Surrogate-model predictions

With surrogate r2SCAN+rVV10, we obtain for α-Pt$_{2}$Si(100) on top of monoclinic Al$_{2}$O$_{3}$(100) (remark: this method failed a lab check: work of separation) an ideal work of separation of 0.47 J/m^2.
Calculations on MgGa$_{2}$O$_{4}$(001) (spinel structure) with a Sn(100) overlayer with surrogate r2SCAN+rVV10 (remark: this method failed a lab check: a work of adhesion's change between two substrates) yield an ideal work of separation of 0.44 J/m^2.
Calculations on Cu3Au(111) on C(0001) (graphite structure) with surrogate r2SCAN+rVV10 (remark: this method failed its lab check) yield an ideal work of separation of 0.41 J/m^2.
With surrogate r2SCAN+rVV10, we obtain for P4/mmm MnIr(101) on P212121 BaSiO3(001) (remark: this method failed a lab check: work of separation) an ideal work of separation of 1.09 J/m^2.
With surrogate r2SCAN+rVV10, we obtain for hexagonal MoTe$_{2}$(0001) on top of chalcopyrite MgGeAs$_{2}$(001) an ideal work of separation of 0.24 J/m^2.
With surrogate r2SCAN+rVV10, we obtain for Pnma IrSi(011) on Pm-3m SrTl(110) an ideal work of separation of 2.22 J/m^2.
Calculations on cubic BaSnO$_{3}$(110) on top of cubic ZnSe(100) with surrogate r2SCAN+rVV10 yield an ideal work of separation of 0.89 J/m^2.
Calculations on cubic TiW(110) [bcc (110)] on top of marcasite-type CuSe$_{2}$(010) with surrogate r2SCAN+rVV10 yield an ideal work of separation of 3.73 J/m^2.
With surrogate r2SCAN+rVV10, we obtain for orthorhombic Pd$_{3}$Te$_{2}$(010) on top of orthorhombic ZrPtGe(100) an ideal work of separation of 3.45 J/m^2.
With surrogate r2SCAN+rVV10, we obtain for I4/mcm Fe2B(001) on Fm-3m Th(110) an ideal work of separation of 3.93 J/m^2.
With surrogate r2SCAN+rVV10, we obtain for fcc Ag(110) on top of cubic YSb(100) an ideal work of separation of 1.27 J/m^2.
Calculations on hexagonal Nb$_{2}$GaC(0001) on top of cubic ZnSe(110) with surrogate r2SCAN+rVV10 (remark: this method failed a lab check: work of separation) yield an ideal work of separation of 2.62 J/m^2.